Predictions of a model fitted to DFT for known or invented materials (not simulated directly)

ML-r2SCAN+rVV10 with HSE06 band edges predicts that a film of Fd$\bar{3}$m ZrMo$_2$(111) on Fm$\bar{3}$m SnF$_3$(100) (remark: this method failed a lab check) has a p-type barrier height of 3.02 eV.

ML-r2SCAN+rVV10 with HSE06 band edges gives a film of P6$_3$/mmc Ta$_2$AlC(0001) on P4/nmm ThOS(001) (remark: this method failed a lab check) a p-type barrier height of 2.08 eV.